Estimates from a network trained on simulations for known or invented materials.

With ML-r2SCAN meta-GGA, we obtain for intermetallic Sc5Ir6Al (Cmcm, orthorhombic) a shear modulus of 90 GPa.
Calculations on the gadolinium zinc gallium germanide Gd2Zn3GaGe4 (P-4m2, tetragonal) with ML-r2SCAN meta-GGA yield a shear modulus of 26.2 GPa.
Calculations on Cu5Rh2Ge (P31m) with ML-r2SCAN meta-GGA yield a shear modulus of 52 GPa.
Calculations on the lanthanum aluminum germanide La2AlGe (P21/m, monoclinic) with ML-r2SCAN meta-GGA yield a shear modulus of 36.0 GPa.